At the ML-r²SCAN level, ScW2CoB3 (Cmcm) shows a formation energy per atom of -0.5 eV/atom.

According to ML-r²SCAN+rVV10, Ir3Ge2F (Fm-3m) has a formation energy per atom of -0.4 eV/atom.

At the ML-r²SCAN level, Ag2Si3 (I4/mmm) shows a formation energy per atom of 0.2 eV/atom.

According to ML-r²SCAN+U, NiCu3F12 (C2/c) has a formation energy per atom of -1.6 eV/atom.